Estimated by a model fitted to DFT

Q: What does surrogate HSE06 give for the Fe–vacancy complex (Feᵢ–Vac_Si) in elemental silicon?
A: The binding energy (> 0 is attractive) for Vac_Si′ + Feᵢ× ⇌ (Vac_Si–Feᵢ)′ is 2.02 eV.

Task: estimate the ML-predicted HSE06 result for the S–Mn complex (SO–MnLa) in A-lanthanum(III) oxide.
Answer: binding energy (> 0 is attractive) for Mn_La× + S_O× ⇌ (Mn_La–S_O)× 1.29 eV